1. 1L ZrS₂ in contact with TiS₂: ML-r²SCAN+rVV10 unrelaxed interfacial cleavage energy 0.25 J/m2
2. KGaAs4 [Pnma]: an ML model of an optimally tuned hybrid with spin-orbit coupling predicted bandgap energy 1.18 eV